Estimated by a model fitted to DFT

1. 4H-SiC, palladium in place of one carbon atom beside germanium on the silicon site: ML-predicted HSE06 (remark: shallow levels aren't counted) thermodynamic charge transition level (0/-1) from the valence band 1.96 eV
2. BN in F-43m, Cr migration by the interstitial mechanism, zinc-blende, charge +1: ML-predicted r2SCAN energy barrier for diffusion (excluding formation) 1.81 eV
3. alpha-quartz SiO2, Lu on Si's site next to N on O's site: ML-predicted HSE06 pair binding energy (Lu_Si(0) + N_O(0) → Lu_Si–N_O(0)) 1.59 eV
4. diamond cubic Si, nearest-neighbor pair of a Cu interstitial and interstitial Be: estimated HSE06 complex binding energy for total charge 0 0.65 eV
5. zinc-blende SiGe in F-43m, substitutional antimony on the silicon sublattice next to a F_i interstitial, an ordered alloy: surrogate HSE06 (remark: shallow levels aren't counted) position of the +2/0 level above the VBM 0.01 eV
6. bixbyite In2O3, complex of the F_i defect and an extra Na atom between lattice sites at nearest-neighbour separation: estimated HSE06 binding energy (positive if they attract) (Fermi level at the host's own trapped hole's level) 0.13 eV
7. α-Al2O3, one Li atom in place of a host Al atom as a nearest neighbour of the S_O substitutional defect: ML-estimated HSE06 (remark: shallow levels aren't counted) transition level below conduction band (-1/-2) 5.11 eV
8. cubic Y2O3 in Ia-3, missing yttrium atom beside tantalum substituting for yttrium: ML-estimated HSE06 stabilization energy of the pair in Ta_Y(+2) + v_Y(+1) → Ta_Y–v_Y(+3) 0.1 eV
9. monoclinic HfO2, Na at a Hf site beside Mg replacing a Hf atom: surrogate HSE06 Fermi-level-dependent binding energy at the host's own trapped hole's level -0.02 eV
10. Hf0.5Zr0.5O2 in hafnia's polar orthorhombic form, with Hf and Zr in alternate (001) planes, Ga in place of one Hf atom paired with an O_i interstitial: ML-HSE06 binding energy (positive if they attract) (between neutral defects) 0.85 eV
11. rutile SnO2, Nb interstitial, q = +2: estimated r2SCAN migration barrier 1.28 eV
12. monoclinic Ga2O3, nearest-neighbour configuration of Li substituting for Ga and the Na interstitial: ML-HSE06 binding energy when E_F lies at the host's own trapped hole's level 0.28 eV
13. wurtzite GaN, Hf on Ga's site next to interstitial Cl: surrogate HSE06 (remark: shallow levels aren't counted) transition level for +2/+1 relative to the VBM 1.8 eV
14. monoclinic ZrO2, Mo at a Zr site next to a Nb atom occupying a Zr site: estimated HSE06 binding energy (positive if they attract) (Mo_Zr(0) + Nb_Zr(0) → Mo_Zr–Nb_Zr(0)) 0.08 eV
15. wurtzite AlN, substitutional Mn on the Al site in the first coordination shell of a single Sr atom replacing Al: ML-predicted HSE06 binding energy (positive if they attract) (Mn_Al(0) + Sr_Al(-1) → Mn_Al–Sr_Al(-1)) 0.43 eV
16. GaP in F-43m, interstitial Pd atom in the 0 charge state, zinc-blende: ML-estimated HSE06 rate-limiting migration barrier 0.43 eV
17. bromellite (BeO), complex of Ti on the Be site and a N_i interstitial: ML-HSE06 binding energy of the +4 complex -2.74 eV
18. wurtzite ZnO in P63mc, Sn on Zn's site next to interstitial N: surrogate HSE06 binding energy (positive if they attract) (Sn_Zn(+2) + N_i(-1) → Sn_Zn–N_i(+1)) 1.52 eV
19. 2H-MoS2, Sn at a site normally held by Mo paired with Cl at a site normally held by S at nearest-neighbour distance: ML-HSE06 stabilization energy of the pair in Cl_S(+1) + Sn_Mo(-2) → Cl_S–Sn_Mo(-1) 1.36 eV
20. InGaZnO4 in P2/m, As_Zn-W_Zn complex, an ordered alloy: surrogate HSE06 (remark: shallow levels aren't counted) location of ε(+4/+3) above the valence band edge 1.79 eV
21. rhombohedral LaAlO3, As on La's site next to P on O's site: surrogate HSE06 (remark: shallow levels aren't counted) E(+7/+5) − E_VBM 0.98 eV
22. Si2N2O, C(i) in charge state +2, orthorhombic: estimated r2SCAN long-range migration barrier 1.42 eV
23. NiSi in Pnma, K hopping via vacancies, orthorhombic, on Ni's site, paired with a vacancy of Ni: ML-estimated r2SCAN migration energy 2.66 eV
24. CuAu-I ordered InGaAs2 in P-4m2, S_As-F_i pair, an ordered alloy: surrogate HSE06 equilibrium binding energy at the conduction band's bottom 0.51 eV